Neural-network predictions for real and hypothetical materials:

Zn$_6$Mg$_2$Ir (space group P$\bar{3}$m1) by ML-r²SCAN → Debye velocity 2.4 km s⁻¹
AuZn4 (space group I4/m) by ML-r²SCAN → Debye velocity 1.6 km s⁻¹
KSbO3 (space group R-3) by ML-r²SCAN → Debye velocity 3.2 km s⁻¹
IrRhBaP$_2$ (space group I$\bar{4}$m2) by ML-r²SCAN → Debye velocity 2.8 km s⁻¹
AgNi$_4$Y (space group F$\bar{4}$3m) by ML-r²SCAN → Debye velocity 3.1 km s⁻¹
TcAs (space group P213) by ML-r²SCAN → Debye velocity 3.3 km s⁻¹
Cu$_2$In$_8$BeCa$_2$ (space group P6$_3$mc) by ML-r²SCAN → Debye velocity 2.1 km s⁻¹
IrInF$_6$ (space group C2/m) by ML-r2SCAN+rVV10 → Debye velocity 2.0 km s⁻¹
PdYb$_3$ (space group Pnma) by ML-r²SCAN → Debye velocity 1.5 km s⁻¹
Ge2PbTe (space group I41/amd) by ML-r2SCAN+rVV10 → Debye velocity 2.2 km s⁻¹
NiRh3B2 (space group Ibam) by ML-r²SCAN → Debye velocity 3.2 km s⁻¹
Mn$_3$Nb$_5$ (space group P$\bar{3}$1m) by ML-r²SCAN → Debye velocity 3.3 km s⁻¹